Surrogate-model predictions

[estimated r2SCAN+rVV10] P-6m2 MoP(10-11) on Fm-3m Au(110): ideal work of separation = 2.83 J m⁻²
[estimated r2SCAN+rVV10] F-43m CdSe(110) on Fm-3m SnF3(110): ideal work of separation = 0.35 J m⁻²
[estimated r2SCAN+rVV10] TaN(10-10) [P-62m]/TbHg(111) stack: ideal work of separation = 3.66 J m⁻²
[estimated r2SCAN+rVV10] P-3m1 Co2AlSi2(0001) on Pnma YCuS2(100) (remark: this method failed a lab check: work of separation): ideal work of separation = 0.8 J m⁻²
[estimated r2SCAN+rVV10] Co2B(101)/Na2S(111) stack (remark: this method failed a lab check: work of separation): ideal work of separation = 0.86 J m⁻²
[estimated r2SCAN+rVV10] Ni3Sn4(001)/BaZrO3(100) stack (remark: this method failed a lab check: work of separation): ideal work of separation = 0.94 J m⁻²
[estimated r2SCAN+rVV10] Ti(10-11)/RbAgO(110) stack (remark: this method failed a lab check: work of separation): ideal work of separation = 2.93 J m⁻²
[estimated r2SCAN+rVV10] R-3m PdCoO2(0001) on Immm Nb3B4(001): ideal work of separation = 5.27 J m⁻²
[estimated r2SCAN+rVV10] Pt2Si3(0001)/ScAlN2(010) [wurtzite (10-10)] stack (remark: this method failed a lab check: work of separation): ideal work of separation = 2.77 J m⁻²
[estimated r2SCAN+rVV10] Fd-3m HfMo2(100) on Fm-3m Pt(100): ideal work of separation = 6.13 J m⁻²
[estimated r2SCAN+rVV10] BiOI(001)/Na2S(111) stack: ideal work of separation = 0.25 J m⁻²
[estimated r2SCAN+rVV10] Fm-3m CaF2(110) on R-3m NaInS2(10-14): ideal work of separation = 0.71 J m⁻²
[estimated r2SCAN+rVV10] AuZn(100)/NiSi(011) stack: ideal work of separation = 2.62 J m⁻²
[estimated r2SCAN+rVV10] Cmc21 ZrGeTe4(010) on F-43m ThNiSn(110): ideal work of separation = 1.17 J m⁻²
[estimated r2SCAN+rVV10] I-4 Ti3Ge(101) on Im-3m Mo(110): ideal work of separation = 4.38 J m⁻²
[estimated r2SCAN+rVV10] HfIr3(100)/VTc(100) stack: ideal work of separation = 6.46 J m⁻²